These calculated values have been blurred a little, so none is exact

Task: estimate the approximate HSE06 result for N on the O sublattice as a nearest neighbour of Al at a site normally held by Hf in polar orthorhombic HfO2.
Answer: +1/-1 charge-state transition energy above the VBM 2.6 eV

Task: estimate the approximate HSE06 result for the N_C-O_C pair in 3C-SiC (space group F-43m).
Answer: +3/+2 thermodynamic level (from VBM) 1.4 eV